## Si34.7Ca6.6O24.1N34.6 glass
ML-r²SCAN+rVV10 results
remark: a learned potential made the glass
elastic modulus (E): 151 GPa

## amorphous Co74B21Y5
ML-r2SCAN results
remark: a learned potential made the glass; the modulus is about 15% above a fully relaxed glass's
elastic modulus (E): 162 GPa

## amorphous Zn52Ag37Ga11 oxide
ML-r²SCAN+rVV10 results
remark: a learned potential made the glass
elastic modulus (E): 74 GPa

## amorphous Mg69Ti20Zr11 oxide
ML-r²SCAN+rVV10 results
remark: a learned potential made the glass
elastic modulus (E): 126 GPa